Estimates, from a fitted model

Columns: ML-estimated volume per atom [Å³]; ML-estimated heat of formation [eV/atom]
WBi6Cr2Ca3O18 is 13.70 -2.02
MnH5NCl (#36) is 11.13 -0.48
ZnBiRbSe3 is 29.7 -0.79
BiGaY4Se9 is 25.0 -1.56
Hf2NbSi4Pt4 is 15.48 -0.94
RuNiF6 (#148) is 12.31 -2.04
YEr is 31.6 -0.08
K4SiS4 is 28.1 -1.42
Sn0.5Ga0.5Bi2Te4 is 32.4 -0.27
KCaB9O15 is 11.27 -2.78
W4Cs2S13 is 26.8 -0.72
ZrSe5 is 25.7 -0.77
NiSrN is 17.15 -0.64
Dy2Pt2Mo7O28 is 15.11 -2.04
Te3Br2 is 33.2 -0.23
ReBa2KN4 is 19.91 -0.86